Properties predicted by machine learning for possibly hypothetical materials (not calculations):

monoclinic Ca2Rh2InSn3 in Cm / ML-DFT-r2SCAN / Poisson's ratio ν: 0.281